Estimated by a model fitted to DFT

Task: estimate the estimated r2SCAN+rVV10 result for Sn(100) on LaGaO3(010) (orthorhombic perovskite structure) (remark: this method failed a lab check: a work of adhesion's change between two substrates).
Answer: ideal work of separation 1.37 J m-2

Task: estimate the estimated r2SCAN+rVV10 result for orthorhombic Ti3B4(001) on hexagonal TaB2(0001).
Answer: ideal work of separation 4.26 J m-2

Task: estimate the estimated r2SCAN+rVV10 result for cubic ScSb(100) on CsCl-type ThTe(110).
Answer: ideal work of separation 1.14 J m-2

Task: estimate the estimated r2SCAN+rVV10 result for orthorhombic Si2N2O(100) on monoclinic ScAl3N4(010) [wurtzite (11-20)].
Answer: ideal work of separation 3.23 J m-2

Q: What does estimated r2SCAN+rVV10 give for orthorhombic Ir2Si(001) on tetragonal Hf3Ge(110)?
A: The ideal work of separation is 5.77 J m-2.

Task: estimate the estimated r2SCAN+rVV10 result for orthorhombic PdSi(011) on hexagonal BN(0001) (remark: this method failed a lab check: work of separation).
Answer: ideal work of separation 0.35 J m-2

Q: What does estimated r2SCAN+rVV10 give for C2/m NbAs2(001) on I4/mmm TiAl3(112)?
A: The ideal work of separation is 3 J m-2.

Task: estimate the estimated r2SCAN+rVV10 result for rhombohedral NiS(11-20) on cubic ScS(100).
Answer: ideal work of separation 1.59 J m-2

Task: estimate the estimated r2SCAN+rVV10 result for rock-salt InTe(100) on tetragonal K2MgH4(001) (remark: this method failed a lab check: work of separation).
Answer: ideal work of separation 0.32 J m-2

Task: estimate the estimated r2SCAN+rVV10 result for cubic FeCo(110) on cubic FeNi3(100).
Answer: ideal work of separation 4.83 J m-2

Task: estimate the estimated r2SCAN+rVV10 result for fcc Cu(110) on cubic BeSe(111)A (remark: this method failed a lab check: work of separation).
Answer: ideal work of separation 1.36 J m-2

Task: estimate the estimated r2SCAN+rVV10 result for hexagonal Mg(0001) on L10 MnPt(110).
Answer: ideal work of separation 2.79 J m-2

Task: estimate the estimated r2SCAN+rVV10 result for P-421c Pd4S(110) on Cmcm TiSi2(010).
Answer: ideal work of separation 4.4 J m-2

Q: What does estimated r2SCAN+rVV10 give for fluorite-type NiSi2(111) on rhombohedral Zr3O(0001)?
A: The ideal work of separation is 3.8 J m-2.

Q: What does estimated r2SCAN+rVV10 give for the Pd(111)/fluorite-structured BaF2(111) interface (remark: this method failed a lab check: a work of adhesion's change between two substrates)?
A: The ideal work of separation is 0.65 J m-2.

Q: What does estimated r2SCAN+rVV10 give for orthorhombic Cu3Sn(100) on orthorhombic CaSO4(100) (remark: this method failed a lab check: work of separation)?
A: The ideal work of separation is 0.29 J m-2.

Q: What does estimated r2SCAN+rVV10 give for hexagonal Ta3AlC2(0001) on hexagonal Ti(0001)?
A: The ideal work of separation is 5.9 J m-2.

Task: estimate the estimated r2SCAN+rVV10 result for the AgMg(110)/Re-terminated rhenium diboride-structured ReB2(0001) interface (remark: this method has passed no lab check, and failed one on pairs that react).
Answer: ideal work of separation 3.29 J m-2

Task: estimate the estimated r2SCAN+rVV10 result for hexagonal MgB2(10-11) on L21 Co2FeAl(110).
Answer: ideal work of separation 3.23 J m-2

Task: estimate the estimated r2SCAN+rVV10 result for hexagonal NbAu2(11-20) on α-MoB(001).
Answer: ideal work of separation 3.96 J m-2

Task: estimate the estimated r2SCAN+rVV10 result for orthorhombic Cd2GeAs4(001) on trigonal Er2O2Se(01-11).
Answer: ideal work of separation 0.55 J m-2

Task: estimate the estimated r2SCAN+rVV10 result for cubic Nb3Ge(110) on tetragonal MoO2(001).
Answer: ideal work of separation 3.62 J m-2

Q: What does estimated r2SCAN+rVV10 give for hexagonal BeO(10-10) on tetragonal PbF4(001)?
A: The ideal work of separation is 0.84 J m-2.

Q: What does estimated r2SCAN+rVV10 give for P42/mnm SnO2(110) on I-42d AgInTe2(001)?
A: The ideal work of separation is 1.14 J m-2.